Throughout this document, values are a machine-learned model's estimates of what the named functional would produce, not calculations or measurements. Some random noise has been added.

Here the binding energy (positive if they attract) (between neutral defects) for F on O's site next to interstitial Pd in hexagonal La2O3 (P-3m1) is given by ML-predicted HSE06 as about 0.33 eV.
We report the ML-predicted HSE06 binding energy of the complex (positive means attraction) for neutral defects for the Pt-Si pair (Pt_La–Si_O) in hexagonal La2O3 (No. 164) as 4.4 eV.
The predicted pair binding energy (neutral defects, > 0 is attractive) for the C–Se complex (C_i–Se_Ge) in germanium (Ge), using ML-predicted HSE06, is 1.72 eV.
We consider Sb on Si's site next to interstitial Zn in zinc-blende SiGe (F-43m, an ordered alloy), for which the ML-predicted HSE06 binding energy of the complex (energy cost of separating the pair) for neutral defects is about -0.2 eV.
The ML-predicted HSE06 functional places the binding energy (positive if they attract) (between neutral defects) for Cu on Si's site next to interstitial vanadium in diamond cubic Si (Fd-3m) at 2.24 eV.
For the E_bind (neutral defects, isolated defects minus complex) for the (Bi_Si + F_O) complex in alpha-quartz SiO2, the ML-predicted HSE06 value is 3.5 eV.
Q: What is the ML-predicted r2SCAN segregation energy (minimum dopant energy over interface sites minus its energy within the semiconductor) for one magnesium atom in place of a host Si atom sitting between the Ta2Ni (relaxed from COD 1524530) film and the Si(100) surface (remark: an idealized interface)? A: -3.3 eV.
ML-predicted HSE06 E_b (neutral defects, energy cost of separating the pair) for Hf at an interstitial site neighboring a substitutional Cu dopant in Si: 2.7 eV.
In the case of a sodium–phosphorus defect pair (Na_i–P_O) in monoclinic HfO2, the E_bind for neutral pair from neutral constituents (isolated defects minus complex) from ML-predicted HSE06 is 2.93 eV.
The segregation energy (energy change on moving the dopant from inside the semiconductor to its most stable interface site) that ML-predicted r2SCAN assigns to a single beryllium atom replacing Si placed at the Lu-on-Si(110) interface (remark: an idealized interface) is about -1.86 eV.
Based on ML-predicted r2SCAN, the dopant segregation energy (positive if the dopant prefers the semiconductor interior to every interface site) for Rh2Si (Co2Si type) on Si(110) with the indium-on-Si substitution at the interface (remark: an idealized interface) is estimated at -1.2 eV.
The ML-predicted r2SCAN data give the segregation energy (dopant energy at the best interface site minus that inside the semiconductor) for chromium at an interstitial site at the amorphous Tm0.7Al0.3O0.91N0.39/SiGe3(001) interface (remark: an idealized interface; a learned potential made the glass) as -4.7 eV.
Our ML-predicted HSE06 estimate of the E$_b$ for neutral defects (isolated defects minus complex) for a vacancy of B next to Pt on B's site in BN (F-43m) is 2.85 eV.
System: an oxygen vacancy next to tungsten in an interstitial position in hexagonal lanthanum oxide (P$\bar{3}$m1); functional: ML-predicted HSE06; association energy (positive means attraction) for neutral defects: 1.3 eV.
ML-predicted r2SCAN predicts the segregation energy (minimum dopant energy over interface sites minus its energy within the semiconductor) for the magnesium-on-Si substitution at the amorphous Y0.9Hf0.1O1.55/SiGe3(001) interface (remark: an idealized interface; a learned potential made the glass) to be -1.67 eV.
The ML-predicted r2SCAN data give the segregation energy per atom (most stable interface position minus a position inside the semiconductor) for an interstitial fluorine atom located at the Si(100)/Ti2Pd3 boundary (remark: an idealized interface) as about -1.8 eV.
For reference, the ML-predicted HSE06 binding energy of the complex for neutral defects (positive if bound) for the platinum-tin pair (Pt_i–Sn_Ge) in zinc-blende SiGe (an ordered alloy) is about 0.6 eV.
